# Values estimated by a neural network for possibly hypothetical materials (not first-principles results)

Crystal; Theory; Remark; Result
crystalline Ti3AlN4 on amorphous HfO2 with 2 O/nm² between them; ML-r2SCAN; "a learned potential made the glass; this method failed a lab check"; effective workfunction Φ_eff 4.15 eV
orthorhombic Ir₂Si(010)/cubic SrO(100); ML-r2SCAN+rVV10 with HSE06 band edges; this method failed a lab check; n-type Schottky barrier 1.97 eV